Estimated by a model fitted to DFT

With surrogate hybrid DFT (HSE06), we obtain for a Ni_i-Cd_Hf pair in monoclinic hafnium(IV) oxide in P21/c, no. 14 an E_b for (Cd_Hf–Ni_i)⁰ formed from Cd_Hf²⁻ + Ni_i²⁺ (> 0 is attractive) of 1.64 eV.
With ML-predicted hybrid DFT (HSE06), we obtain for migration of the Ru_C–V_C pair in carborundum (SiC) in F-43m, no. 216 (3C, singly positive) a migration barrier of 5.82 eV.